Estimated by a model fitted to DFT

Pm-3m CsHgF3(100) on I-43m Ca4Al6O13(100) / ML-r²SCAN+rVV10 / interfacial work of separation 1.76 J/m^2
bcc Nb(110)/hexagonal NbN(10-10) stack / ML-r²SCAN+rVV10 / interfacial work of separation 4.12 J/m^2